Predictions of a model fitted to DFT (not simulated directly):

ML-DFT (r2SCAN) gives NdGa2Ru2 intermetallic (I4/mmm) an ωp of 4.08 eV.
ML-DFT (r2SCAN) gives Ca3Al2Si2 (calcium aluminum silicide) (Immm) an ωp of 2.62 eV.
ML-DFT (r2SCAN) predicts that TiMo2Pd intermetallic (P4mm) has an ωp of 4.17 eV.
ML-r2SCAN+rVV10 predicts that CaSc2ZrAs4 (calcium scandium zirconium arsenide) (P2/m) has an ωp of 2.29 eV.
ML-r2SCAN, from the Fermi surface predicts that VInNi3Ge (vanadium indium nickel germanide) (R-3) has a direction-averaged plasma frequency of 1.94 eV.
ML-DFT (r2SCAN) predicts that LaNb2N6 (lanthanum niobium nitride) (C2/m) has an ωp of 3.03 eV.
ML-DFT (r2SCAN) predicts that Rh3Mn4Sb (I4/mmm) has an ωp of 3.18 eV.
ML-DFT (r2SCAN) predicts that LaPdGa2Pt (I-4m2) has an ωp of 5.00 eV.